These calculated values have been blurred a little, so none is exact

monoclinic zirconia in No. 14, complex formed by a substitutional magnesium impurity at the zirconium site and a substitutional tantalum impurity at the zirconium site by approximate HSE06 → trap level Et − Ev (−1/−2) 4.72 eV
BN in F-43m, Al migration by the vacancy mechanism, zinc-blende, on B's site, paired with a vacancy of B, charge -3 by approximate r2SCAN → migration energy (Em) for three-dimensional transport 3.35 eV
germanium (Ge), Ti_i migration, singly positive, unpaired electrons: 3 by approximate r2SCAN → migration energy (Em) for three-dimensional transport 0.75 eV
zinc-blende SiGe in F-43m, As on Si's site next to P on Si's site, an ordered alloy by approximate HSE06 (remark: As_Si–P_Si can rearrange into a lower defect; P_Si(+1) can rearrange into a lower defect) → pairing energy for Fermi energy at mid-gap (positive = bound) -0.7 eV
m-hafnium oxide, complex formed by a substitutional calcium impurity at the hafnium site and a substitutional tin impurity at the hafnium site by approximate HSE06 (remark: some electrons of Ca_Hf–Sn_Hf(-4) may be the host's own) → trap level Et − Ev (−2/−4) 4.75 eV
rutile SnO2 in P42/mnm, N on O's site by approximate HSE06 (remark: N_O(+5) can rearrange into a lower defect; N_O(+5) may not be converged; N_O(+4) may not be converged; the host may rearrange around N_O(+4); the host may rearrange around N_O(+5)) → trap level Et − Ev (+5/+4) 0.19 eV
wurtzite ZnO in P63mc, Cu on Zn's site next to S on O's site by approximate HSE06 (remark: Cu_Zn–S_O can rearrange into a lower defect) → donor ionization energy (+1/0) 2.15 eV
bixbyite In2O3 in Ia-3, C on O's site next to interstitial F by approximate HSE06 (remark: C_O–F_i(+2) can rearrange into a lower defect; F_i can rearrange into a lower defect) → pairing energy for neutral pair from neutral constituents (positive = bound) 1.99 eV
HZO (HfZrO4) in No. 7, complex formed by a substitutional carbon impurity at the oxygen site and a substitutional carbon impurity at the oxygen site, an ordered alloy by approximate HSE06 (remark: a level of C_O–C_O may be missing) → pairing energy for neutral pair from neutral constituents (positive = bound) 4.83 eV
InGaZnO4 in P2/m, Al on Ga's site next to N on O's site, an ordered alloy by approximate HSE06 (remark: Al_Ga–N_O(+5) may not be converged; N_O(+5) may not be converged) → pairing energy for Al_Ga^{0} + N_O^{+5} ⇌ (Al_Ga-N_O)^{+5} (positive = bound) -0.4 eV
α-quartz germanium dioxide, complex formed by a substitutional hafnium impurity at the germanium site and a vacant germanium site by approximate HSE06 → acceptor ionization energy (0/−1) 3.1 eV
rhombohedral lanthanum aluminate, complex formed by a substitutional hafnium impurity at the aluminum site and a substitutional silicon impurity at the aluminum site by approximate HSE06 → pairing energy for Hf_Al^{+1} + Si_Al^{+1} ⇌ (Hf_Al-Si_Al)^{+2} (positive = bound) -0.01 eV
zinc selenide (ZnSe), Al_i migration, singly positive by approximate r2SCAN → migration energy (Em) for three-dimensional transport 0.93 eV
theta-alumina, complex formed by a substitutional hafnium impurity at the aluminum site and a substitutional silicon impurity at the aluminum site by approximate HSE06 → acceptor ionization energy (0/−1) 6.59 eV
rhombohedral yttrium oxyfluoride, vacancy-assisted diffusion of substitutional magnesium on yttrium sites, net charge -4 by approximate r2SCAN (remark: 1 of the search's elastic bands or relaxations gave no result, which could hide a lower path; The guest and the vacancy have formal charges of one sign, so they may repel, and be kept together only by the definition) → migration energy in the (0 0 1) plane 2.8 eV
rutile TiO2 in P42/mnm, Ga on Ti's site next to Nb on Ti's site by approximate HSE06 (remark: sensitive to the host's soft mode) → pairing energy for Ga_Ti^{0} + Nb_Ti^{+1} ⇌ (Ga_Ti-Nb_Ti)^{+1} (positive = bound) 0.28 eV
β-silicon carbide, complex formed by a substitutional aluminum impurity at the silicon site and a substitutional boron impurity at the carbon site by approximate HSE06 (remark: Al_Si(0) may not be converged) → pairing energy for Al_Si^{0} + B_C^{0} ⇌ (Al_Si-B_C)^{0} (positive = bound) 1.27 eV
ruthenium (Ru), vacancy-assisted diffusion of substitutional titanium on ruthenium sites by approximate r2SCAN → migration energy (Em) for three-dimensional transport 2.3 eV
wurtzite beryllium oxide, vacant beryllium site by approximate HSE06 → acceptor ionization energy (0/−1) 1.78 eV
gallium nitride (GaN), complex formed by a substitutional fluorine impurity at the nitrogen site and a substitutional sulfur impurity at the nitrogen site by approximate HSE06 → trap level Et − Ev (+3/+1) 1.83 eV
indium phosphide (InP), complex formed by a substitutional carbon impurity at the phosphorus site and a substitutional magnesium impurity at the indium site by approximate HSE06 → pairing energy for neutral pair from neutral constituents (positive = bound) -0.48 eV
alpha-quartz silica, complex formed by a substitutional gallium impurity at the silicon site and a substitutional zirconium impurity at the silicon site by approximate HSE06 (remark: the host may rearrange around Ga_Si–Zr_Si(+1)) → pairing energy for Ga_Si^{+1} + Zr_Si^{0} ⇌ (Ga_Si-Zr_Si)^{+1} (positive = bound) 0.27 eV
2H-tungsten disulfide in No. 194, complex formed by a substitutional oxygen impurity at the sulfur site and a vacant tungsten site by approximate HSE06 → pairing energy for O_S^{0} + Va_W^{-2} ⇌ (O_S-Va_W)^{-2} (positive = bound) 0.89 eV
diamond cubic Si in Fd-3m, Pt on Si's site next to interstitial O by approximate HSE06 → pairing energy for Pt_Si^{-1} + O_i^{0} ⇌ (Pt_Si-O_i)^{-1} (positive = bound) 0.58 eV
MoS2 in P63/mmc, Ge migration by the interstitial mechanism, bulk 2H, charge 0 by approximate HSE06 (remark: r2SCAN's barrier changed by -0.16 eV from the smaller supercell to the larger, so it may not be converged in the cell's size) → migration energy in the (0 0 1) plane 0.71 eV
tetragonal SrTiO3 in I4/mcm, La on Sr's site next to interstitial H by approximate HSE06 (remark: sensitive to the host's soft mode; the perfect host can distort, which the reference lacks) → pairing energy for neutral pair from neutral constituents (positive = bound) -0.56 eV
beta-silicon nitride, complex formed by a substitutional boron impurity at the silicon site and a vacant nitrogen site by approximate HSE06 → trap level Et − Ev (+2/0) 1.44 eV
alpha-tin monoxide, complex formed by a substitutional gallium impurity at the tin site and a vacant oxygen site by approximate HSE06 → pairing energy for Ga_Sn^{-1} + Va_O^{+2} ⇌ (Ga_Sn-Va_O)^{+1} (positive = bound) 0.76 eV
Si2N2O in Cmc21, N on O's site next to a vacancy of O by approximate HSE06 → trap level Et − Ev (+1/0) 1.83 eV
cubic Y2O3 in Ia-3, N on O's site next to a vacancy of Y by approximate HSE06 → trap level Et − Ev (+4/+2) 0.78 eV
beta-gallium oxide, complex formed by a substitutional nitrogen impurity at the oxygen site and a substitutional zinc impurity at the gallium site by approximate HSE06 → trap level Et − Ev (−1/−2) 2.81 eV
zirconium silicate (ZrSiO4) in No. 141, complex formed by a vacant oxygen site and hydrogen at an interstitial site by approximate HSE06 → trap level Et − Ev (−1/−2) 5.73 eV